| Crystal | Space group | Method | Remark | Result |
|---|---|---|---|---|
| Zn3Hf deposited on a-SiO2 | - | ML-DFT-r2SCAN | a learned potential made the glass | unrelaxed work of separation 0.45 J/m² |
| single-layer WSSe (S side down) in contact with Cu(100) | - | ML-r2SCAN+rVV10 with HSE06 band edges | this method failed a lab check | electron barrier 0.50 eV |
| Nb6Ba3Si4O26 | Cmce | ML-DFT-r2SCAN | - | shear modulus 68 GPa |
| HgH41C14Br9N4(101) surface | I-42m | ML-DFT-r2SCAN | - | ionization energy 6.19 eV |